Surrogate-model predictions (not simulated directly).

glassy Ti0.39Zr0.32La0.22Nb0.07O1.925 | ML-r2SCAN+rVV10 (remark: a learned potential made the glass) | avg. bond length: 2.163 Å